Estimated by a model fitted to DFT

Task: estimate the ML-predicted r2SCAN+rVV10 result for tetragonal Ba2ZnN2 (001) grown on orthorhombic BaGeO3 (001).
Answer: work of separation 0.65 J/m²